These calculated values have been blurred a little, so none is exact.

When B migration by the vacancy mechanism in AlN (P63mc, wurtzite, on Al's site, paired with a vacancy of Al, charge -3) is treated with approximate DFT-HSE06, the barrier to migration along the (0 0 1) plane is about 1.76 eV.
Method: approximate DFT-HSE06; property: migration barrier in all three dimensions; structure: interstitial Hf diffusion in gallium monophosphide (4+ charge state); value: about 2.48 eV.
With exchange and correlation described by approximate DFT-r2SCAN, the migration energy barrier along the [0 0 1] direction for Ge-vacancy-assisted migration of Ge-site Ti in rutile germanium oxide (#136, 4- charge state) is 3.85 eV.
Within approximate DFT-r2SCAN, the migration barrier in all three dimensions for Ti-vacancy-assisted migration of Ti-site Si in rutile titanium(IV) oxide (#136, 4- charge state) comes to about 1.9 eV.
According to approximate DFT-HSE06, the barrier to migration along the (0 0 1) plane for interstitial B diffusion in hexagonal lanthanum(III) oxide (#164, 3+ charge state) (remark: The lowest form's or the saddle's largest moves, in the smaller cell and then in HSE06, add up to over 0.8 Å, so HSE06's value is less sure) equals about 1.27 eV.
For the barrier to migration along the (0 0 1) plane for interstitial Li diffusion in bulk 2H-tungsten(IV) sulfide (#194, 1+ charge state), the approximate DFT-r2SCAN value is 0.35 eV.
The migration barrier in all three dimensions for Pt-vacancy-assisted migration of Pt-site W in platinum, according to approximate DFT-r2SCAN, is 3.1 eV.
[approximate DFT-HSE06] The migration energy barrier along the [0 0 1] direction for interstitial Ga diffusion in α-quartz germanium oxide (#152, 1+ charge state) (remark: The lowest form's or the saddle's largest moves, in the smaller cell and then in HSE06, add up to over 0.8 Å, so HSE06's value is less sure) is 0.57 eV.
Estimated barrier to migration along the (0 0 1) plane for S migration by the interstitial mechanism in La2O3 (P-3m1, hexagonal, charge -2) (remark: In r2SCAN a form with the displaced host atom further from the guest, or the host further rearranged, lies up to 1.2 eV below the lowest compact form; The lowest form's or the saddle's largest moves, in the smaller cell and then in HSE06, add up to over 0.8 Å, so HSE06's value is less sure) (approximate DFT-r2SCAN): about 1.1 eV.
Within the approximate DFT-r2SCAN approximation, the migration energy barrier along the [0 1 0] direction for Ni-vacancy-assisted migration of Ni-site Pt in orthorhombic nickel monosilicide (#62) takes the value 2.94 eV.
The approximate DFT-HSE06 result for the migration barrier in all three dimensions of interstitial Cl diffusion in bixbyite indium sesquioxide (#206, 1- charge state) is 1.7 eV.
Within approximate DFT-HSE06, the migration barrier in all three dimensions for N migration by the interstitial mechanism in CaF2 (Fm-3m, fluorite-type, charge -1, unpaired electrons: 2) comes to about 0.55 eV.
Estimated migration energy barrier along the [0 1 0] direction for Pd migration by the interstitial mechanism in YF3 (Pnma, orthorhombic, charge +2, unpaired electrons: 2) (remark: If the spin changes on the way, to 0 unpaired electrons, the barrier in HSE06 could be as low as 1.63 eV) (approximate DFT-r2SCAN): about 1.4 eV.
With the approximate DFT-HSE06 functional, the migration barrier in all three dimensions for interstitial Mo diffusion in gallium monophosphide (neutral charge state) (remark: If the spin changes on the way, to 4 unpaired electrons, the barrier in r2SCAN could be as low as 1.72 eV; If the spin changes on the way, to 4 unpaired electrons, the barrier in HSE06 could be as low as 1.74 eV; If the spin changes on the way, to 2 unpaired electrons, the barrier in r2SCAN in the smaller cell could be as low as 2.10 eV) works out to about 2.78 eV.
In the approximate DFT-r2SCAN description of interstitial Mg diffusion in hexagonal boron nitride (#194, 2+ charge state), the barrier to migration along the (0 0 1) plane is 0.7 eV.
Note that the approximate DFT-r2SCAN migration barrier in all three dimensions for Co-vacancy-assisted migration of Co-site Zr in fluorite-type cobalt disilicide (#225) is 3.0 eV.
The table lists the approximate DFT-HSE06 migration energy barrier along the [0 0 1] direction for O-vacancy-assisted migration of O-site S in rutile tin(IV) oxide (#136, 2+ charge state) as about 2.6 eV.
The approximate DFT-HSE06 migration energy barrier along the [0 0 1] direction for interstitial Cr diffusion in corundum aluminium oxide (#167, 3+ charge state, unpaired electrons: 3) (remark: 1 of the search's elastic bands or relaxations gave no result, which could hide a lower path) is about 3.6 eV.
